# Predictions of a model fitted to DFT

Formula  Theory  Result
C2/m MgMoO4(110) on Pnma SrY2O4(001)  ML-r²SCAN+rVV10 with HSE06 band edges  valence band offset of MgMoO₄ with respect to SrY₂O₄ -1.14 eV
tetragonal InGaAs₂(100) [zincblende (110)]/monoclinic Al₂O₃(100) heterojunction  ML-r²SCAN+rVV10 with HSE06 band edges  valence band offset of InGaAs₂ with respect to Al₂O₃ 2.91 eV
cubic ScN(100)/cubic Cu₂O(111) heterojunction, fit 2  ML-r²SCAN+rVV10 with HSE06 band edges  valence band offset of ScN with respect to Cu₂O 0.36 eV
trigonal BaMg₂P₂(0001)/cubic K₃AuO(110) heterojunction  ML-r²SCAN+rVV10 with HSE06 band edges  valence band offset of BaMg₂P₂ with respect to K₃AuO 0.57 eV
Fm-3m KH(100) on Pnma GeS(100)  ML-r²SCAN+rVV10 with HSE06 band edges  valence band offset of KH with respect to GeS -0.51 eV
cubic MgS(100)/cubic Li₂O(111) heterojunction  ML-r²SCAN+rVV10 with HSE06 band edges  valence band offset of MgS with respect to Li₂O 0.39 eV
I-43m Li3NbO4(100) on Fddd Cu2SeO4(111), fit 2  ML-r²SCAN+rVV10 with HSE06 band edges  valence band offset of Li₃NbO₄ with respect to Cu₂SeO₄ -1.60 eV
cubic GeTe(110)/cubic CsHgF₃(100) heterojunction  ML-r²SCAN+rVV10 with HSE06 band edges  valence band offset of GeTe with respect to CsHgF₃ 2.16 eV
orthorhombic AlGaN₂(100) [wurtzite (11-20)]/rhombohedral Sb₂Te₃(0001) heterojunction  ML-r²SCAN+rVV10 with HSE06 band edges  valence band offset of AlGaN₂ with respect to Sb₂Te₃ -1.38 eV
tetragonal AgIn₅Se₈(001)/cubic LiF(100) heterojunction  ML-r²SCAN+rVV10 with HSE06 band edges  valence band offset of AgIn₅Se₈ with respect to LiF 3.74 eV
orthorhombic NaMgF₃(001)/cubic La₂Zr₂O₇(110) heterojunction  ML-r²SCAN+rVV10 with HSE06 band edges  valence band offset of NaMgF₃ with respect to La₂Zr₂O₇ -3.37 eV
monoclinic As₂Te₃(201)/cubic RuGe(110) heterojunction  ML-r²SCAN+rVV10 with HSE06 band edges  valence band offset of As₂Te₃ with respect to RuGe -0.24 eV
tetragonal Rb₂HgO₂(001)/cubic ScAuSn(110) heterojunction, fit 3  ML-r²SCAN+rVV10 with HSE06 band edges  valence band offset of Rb₂HgO₂ with respect to ScAuSn -1.40 eV
I-42m Zr3GeO8(001) on R3m MoS2(0001)  ML-r²SCAN+rVV10 with HSE06 band edges  valence band offset of Zr₃GeO₈ with respect to MoS₂ -3.01 eV
I41/amd ZrSiO4(110) on Pnma Cd2GeAs4(100)  ML-r²SCAN+rVV10 with HSE06 band edges  valence band offset of ZrSiO₄ with respect to Cd₂GeAs₄ -4.18 eV
F-43m TiPtGe(110) on P4mm BaTiO3(110), fit 2  ML-r²SCAN+rVV10 with HSE06 band edges  valence band offset of TiPtGe with respect to BaTiO₃ 3.02 eV
tetragonal Zr₃GeO₈(001)/orthorhombic BaSiN₂(010) heterojunction  ML-r²SCAN+rVV10 with HSE06 band edges  valence band offset of Zr₃GeO₈ with respect to BaSiN₂ -4.70 eV
monoclinic ScNbO₄(010)/orthorhombic Rh₂O₃(100) heterojunction  ML-r²SCAN+rVV10 with HSE06 band edges  valence band offset of ScNbO₄ with respect to Rh₂O₃ -1.97 eV
monoclinic Y₂GeO₅(201̄)/hexagonal MoTe₂(0001) heterojunction, fit 2  ML-r²SCAN+rVV10 with HSE06 band edges  valence band offset of Y₂GeO₅ with respect to MoTe₂ -2.38 eV
orthorhombic La₄O₄Se₃(100)/tetragonal BaSrTi₂O₆(100) [perovskite (110)] heterojunction  ML-r²SCAN+rVV10 with HSE06 band edges  valence band offset of La₄O₄Se₃ with respect to BaSrTi₂O₆ 1.88 eV
cubic Na₂Te(111)/hexagonal MgMoN₂(101̄0) heterojunction  ML-r²SCAN+rVV10 with HSE06 band edges  valence band offset of Na₂Te with respect to MgMoN₂ -2.20 eV
cubic La₂Hf₂O₇(110)/orthorhombic Bi₂SiO₅(100) heterojunction, fit 2  ML-r²SCAN+rVV10 with HSE06 band edges  valence band offset of La₂Hf₂O₇ with respect to Bi₂SiO₅ 0.20 eV
cubic BeTe(100)/hexagonal MoSe₂(0001) heterojunction  ML-r²SCAN+rVV10 with HSE06 band edges  valence band offset of BeTe with respect to MoSe₂ 0.81 eV
tetragonal MgAs₄(100)/orthorhombic Ba₂ZnAs₂(110) heterojunction  ML-r²SCAN+rVV10 with HSE06 band edges  valence band offset of MgAs₄ with respect to Ba₂ZnAs₂ -0.49 eV
tetragonal PbClF(001)/hexagonal BaAgSb(112̄0) heterojunction  ML-r²SCAN+rVV10 with HSE06 band edges  valence band offset of PbClF with respect to BaAgSb -4.03 eV
tetragonal AgAlSe₂(101)/hexagonal MoTe₂(0001) heterojunction, fit 2  ML-r²SCAN+rVV10 with HSE06 band edges  valence band offset of AgAlSe₂ with respect to MoTe₂ -0.74 eV
orthorhombic LaLuO₃(100)/tetragonal CuGaSe₂(101) heterojunction  ML-r²SCAN+rVV10 with HSE06 band edges  valence band offset of LaLuO₃ with respect to CuGaSe₂ -2.25 eV
Cmcm Al2TiO5(010) on I41/a BaWO4(001)  ML-r²SCAN+rVV10 with HSE06 band edges  valence band offset of Al₂TiO₅ with respect to BaWO₄ 0.26 eV
P2/c InTaO4(010) on P-4m2 Ga2AsP(100) [zincblende (110)]  ML-r²SCAN+rVV10 with HSE06 band edges  valence band offset of InTaO₄ with respect to Ga₂AsP -3.08 eV
I-42d CuAlSe2(110) on P42/mnm SnO2(100)  ML-r²SCAN+rVV10 with HSE06 band edges  valence band offset of CuAlSe₂ with respect to SnO₂ 2.79 eV
rhombohedral AlF₃(112̄0)/monoclinic Sc₂Si₂O₇(010) heterojunction  ML-r²SCAN+rVV10 with HSE06 band edges  valence band offset of AlF₃ with respect to Sc₂Si₂O₇ -3.83 eV
rhombohedral LaAlO₃(011̄2)/trigonal Se(101̄0) heterojunction  ML-r²SCAN+rVV10 with HSE06 band edges  valence band offset of LaAlO₃ with respect to Se -1.38 eV